Estimated by a model fitted to DFT

Formula	Symmetry	System	Functional	Remark	Result
zinc-blende ZnSe	-	complex of C at a Se site and La substituting for Zn	ML-HSE06	shallow levels aren't counted	0/-1 level, VBM-referenced 0.76 eV
β-Ga2O3	C2/m	complex of lithium replacing a gallium atom and interstitial copper	surrogate HSE06	shallow levels aren't counted	ε(+2/+1) referenced to the valence band edge 0.38 eV
beta-SiC	-	complex of a C atom occupying a Si site and substitutional Fe on the Si sublattice	ML-estimated HSE06	shallow levels aren't counted	transition level for +1/0 relative to the VBM 0.59 eV
beta-Si3N4	-	complex of boron at a silicon site and carbon in place of one nitrogen atom	surrogate HSE06	shallow levels aren't counted	transition level above valence band (+1/0) 0.72 eV
wurtzite GaN	P63mc	Li substituting for Ga directly beside an interstitial Fe atom	surrogate HSE06	shallow levels aren't counted	transition level for +1/0 relative to the VBM 1.3 eV
diamond (C)	-	Be_i interstitial next to a Cu_i interstitial	surrogate HSE06	shallow levels aren't counted	E(+1/0) − E_VBM 3.16 eV
α-quartz SiO2	-	Lu on the Si sublattice and an extra Na atom between lattice sites on neighbouring sites	estimated HSE06	shallow levels aren't counted	position of the +1/0 level above the VBM 1.13 eV
HfZrO4	Pc	Re on Hf's site next to Sr on Hf's site, an ordered alloy	estimated HSE06	shallow levels aren't counted	energy of the -4/-5 transition above the valence band top 5.35 eV
2H-WSe2	-	P substituting for Se adjacent to the P-on-Se substitution	ML-HSE06	shallow levels aren't counted	energy of the -1/-2 transition above the valence band top 0.53 eV
diamond cubic silicon	-	interstitial vanadium neighboring interstitial Ni	ML-HSE06	shallow levels aren't counted	transition level above valence band (+2/+1) 0.29 eV
ceria (CeO2)	Fm-3m	nearest-neighbor pair of Sr replacing a Ce atom and As in place of one Ce atom	ML-HSE06	shallow levels aren't counted	ε(+2/+1) referenced to the valence band edge 0.47 eV
hexagonal La2O3	-	F in place of one O atom beside substitutional As on the O sublattice	surrogate HSE06	shallow levels aren't counted	energy of the +1/0 transition above the valence band top 2.45 eV
MgO	Fm-3m	nearest-neighbour configuration of substitutional Ti on the Mg site and one Ti atom in place of a host Mg atom	ML-HSE06	shallow levels aren't counted	transition level above valence band (+3/+2) 2.56 eV
monoclinic ZrO2	-	Ba on Zr's site next to Si on Zr's site	estimated HSE06	shallow levels aren't counted	thermodynamic +1/0 level above the valence band 0.6 eV
rhombohedral LaAlO3	R-3c	Ga on the La sublattice and a single La vacancy on neighbouring sites	estimated HSE06	shallow levels aren't counted	position of the -2/-3 level above the VBM 0.92 eV
bulk 2H-WS2	-	one Na atom in place of a host W atom immediately neighbouring Fe occupying one W site	ML-predicted HSE06	shallow levels aren't counted	-1/-2 ionization level above the VBM 0.79 eV